# Predictions of a model fitted to DFT for possibly hypothetical materials

Task: estimate the ML-r2SCAN+rVV10 with HSE06 band edges result for the 1L PtS2/NbC(100) interface (remark: this method failed a lab check).
Answer: φ_Bn 0.7 eV

Q: What does ML-r2SCAN+rVV10 with HSE06 band edges give for the 1L GeS/Pb(100) interface (remark: this method failed a lab check)?
A: The φ_Bn is 0.9 eV.

Task: estimate the ML-r2SCAN+rVV10 with HSE06 band edges result for the 1L ZrNCl/graphite interface (remark: this method failed a lab check).
Answer: φ_Bn 0.2 eV

Task: estimate the ML-r2SCAN+rVV10 with HSE06 band edges result for monolayer BiOI on AuAl2(111) (remark: this method failed a lab check).
Answer: φ_Bn -0.6 eV

Task: estimate the ML-r2SCAN+rVV10 with HSE06 band edges result for the 1L α-In2Se3 (tetrahedral In down)/Rh(110) interface (remark: this method failed a lab check).
Answer: φ_Bn 0.3 eV

Task: estimate the ML-r2SCAN+rVV10 with HSE06 band edges result for monolayer α-In2Se3 (tetrahedral In down) on In(001) (remark: this method failed a lab check).
Answer: φ_Bn 0.2 eV

Task: estimate the ML-r2SCAN+rVV10 with HSE06 band edges result for the 1L Sb2Te3/Cu3Au(111) interface (remark: this method failed a lab check).
Answer: φ_Bn -0.3 eV

Q: What does ML-r2SCAN+rVV10 with HSE06 band edges give for the 1L PbI2/Sn(101) interface (remark: this method failed a lab check)?
A: The φ_Bn is -0.1 eV.

Task: estimate the ML-r2SCAN+rVV10 with HSE06 band edges result for the 1L MoSSe (Se side down)/graphite interface (remark: this method failed a lab check).
Answer: φ_Bn 0.9 eV

Q: What does ML-r2SCAN+rVV10 with HSE06 band edges give for monolayer InSe on Os(0001) (remark: this method failed a lab check)?
A: The φ_Bn is 0.7 eV.

Q: What does ML-r2SCAN+rVV10 with HSE06 band edges give for the 1L BiOCl/Zn(10-10) interface (remark: this method failed a lab check)?
A: The φ_Bn is -0.2 eV.

Q: What does ML-r2SCAN+rVV10 with HSE06 band edges give for the 1L MoTe2/Ti3C2Cl2 interface (remark: this method failed a lab check)?
A: The φ_Bn is 0.9 eV.

Task: estimate the ML-r2SCAN+rVV10 with HSE06 band edges result for the 1L PtTe2/ZrSiS interface (remark: this method failed a lab check).
Answer: φ_Bn 0.8 eV

Q: What does ML-r2SCAN+rVV10 with HSE06 band edges give for the 1L WSe2/NiTe2 interface (remark: this method failed a lab check)?
A: The φ_Bn is 1.1 eV.

Task: estimate the ML-r2SCAN+rVV10 with HSE06 band edges result for the 1L h-BN/Hf(0001) interface (remark: this method failed a lab check).
Answer: φ_Bn 2.0 eV

Q: What does ML-r2SCAN+rVV10 with HSE06 band edges give for monolayer MoS2 on NiSi2(111) (remark: this method failed a lab check)?
A: The φ_Bn is 0.5 eV.